Li3Al2Cu3Ag4F18 (P2_12_12_1) was studied in ML-r2SCAN+SOC, where its valence spin splitting coefficient α equals 0.0709 eV Å.